Values estimated by a neural network for real and hypothetical materials (not simulated directly):

Al3F16InK4 [C2/c], (100) surface, from the bulk band edges
functional: ML-HSE06
E_vac − E_VBM: 8.50 eV